Output of a DFT surrogate for materials that may not exist.

Task: estimate the ML-r2SCAN+rVV10 result for RbGa3Te4 (P21).
Answer: modulus of elasticity in shear 11.5 GPa

Q: What does ML-r2SCAN+rVV10 give for As1 Ga2 In1 Te3 (Cm)?
A: The modulus of elasticity in shear is 21.8 GPa.

Q: What does ML-r2SCAN+rVV10 give for Fe1 S3 Sr2 (Pnma)?
A: The modulus of elasticity in shear is 31.9 GPa.

Task: estimate the ML-r2SCAN+rVV10 result for ordered Zn0.5Cd0.5ZrP2 (I-4).
Answer: modulus of elasticity in shear 23.3 GPa

Task: estimate the ML-GGA-PBEsol result for Al3 Mn1 Ru1 (P4mm).
Answer: modulus of elasticity in shear 106 GPa

Q: What does ML-r²SCAN give for Al2 Ca3 O12 Sn2 Ti1 (I41/acd)?
A: The modulus of elasticity in shear is 69 GPa.

Task: estimate the ML-r²SCAN result for Ga4 Ni6 Sr1 (P-6m2).
Answer: modulus of elasticity in shear 54 GPa

Task: estimate the ML-r²SCAN result for B6S5Cl4O8 (P63/m).
Answer: modulus of elasticity in shear 5.8 GPa

Task: estimate the ML-r²SCAN result for BaSrCaSeO6 (F-43m).
Answer: modulus of elasticity in shear 70 GPa

Task: estimate the ML-r2SCAN+U result for Be2ZrWO6 (R3).
Answer: modulus of elasticity in shear 88 GPa

Task: estimate the ML-r²SCAN result for F2 La2 S1 Se1 (P4mm).
Answer: modulus of elasticity in shear 43.7 GPa

Task: estimate the ML-r2SCAN+U result for Ga2CoAg3W2O12 (P1).
Answer: modulus of elasticity in shear 60 GPa